Calculated results with some random noise added

With approximate r2SCAN, we obtain for C in interstitial configuration in charge state +4 in GeO2 (rutile) a kinetic barrier to long-range diffusion (along [0 0 1]) of 1.6 eV.

With approximate r2SCAN, we obtain for B on Si moving with a neighbouring V_Si in charge state -2 in SiC in P63mc (4H, unpaired electrons: 3) a diffusion barrier (within the (0 0 1) plane) of 3.25 eV.

Calculations on diffusing Mg interstitials carrying total charge +2 in YOF (rhombohedral) with approximate HSE06 (remark: The lowest form's or the saddle's largest moves, in the smaller cell and then in HSE06, add up to over 0.8 Å, so HSE06's value is less sure) yield a migration barrier (in all three dimensions) of 3.46 eV.

Calculations on S on interstitial sites in the 0 charge state in CdTe (zinc-blende) with approximate r2SCAN (remark: The final single points moved r2SCAN's barrier by +0.14 eV, so it depends on the k-points, or on which electronic state a run finds) yield a migration energy (in all three dimensions) of 0.41 eV.